Output of a DFT surrogate for materials that may not exist.

With ML-DD-RSH-CAM, we obtain for Zr on Bi's site in Bi2Te3 in C2/m (remark: further charges may be stable) a transition level above valence band (+1/0) of 0.49 eV.
With ML-HSE, we obtain for the Ca₂Ge₃O₉Sr(010) surface in P1̄ (from the bulk band edges) an ionization potential of 7.59 eV.
Calculations on F-43m SiC(110) on Fm-3m ScSb(100) with ML-r2SCAN+rVV10 (remark: this method failed a lab check) yield a work of separation of 1.76 J/m².
With ML-r²SCAN, we obtain for Mn₅P₃ (manganese phosphide) in I4/mcm a formation energy of -0.50 eV per atom.
With ML-r²SCAN, we obtain for K2SrTi10O22 in Cm a static dielectric constant of 34.0.
With ML-r2SCAN+rVV10, we obtain for a neutral V(O) center in Na₈NiMn₃O₁₂ (sodium nickel manganese oxide) in P2 (O-rich limit) a formation energy of 2.64 eV.
Calculations on B₂Ca₂O₇Si in P4̄2₁m (absolute temperature 300 K) with ML-r²SCAN yield an isotopically pure lattice thermal conductivity of 9.8 W/(m K).
With ML-r²SCAN, we obtain for Ge₃Mn₅O₁₂ in C2/c a formation energy of -1.94 eV per atom.
Calculations on non-crystalline La₁₅.₇Ti₁₄.₆Y₃.₇Zr₂.₆O₆₃.₄ with ML-r2SCAN+rVV10 (remark: a learned potential made the glass) yield a Young's modulus of 98 GPa.
Calculations on BeGeO₅Ti in Pnma with ML-r²SCAN yield a predicted band gap of 3.53 eV.
With ML-r²SCAN, we obtain for B₃Be₂KO₇ in Pmn2₁ a static dielectric constant of 5.27.
With ML-r²SCAN, we obtain for a single lanthanum impurity atom in calcium metal in P6/mmm a heat of solution from its element of 0.43 eV.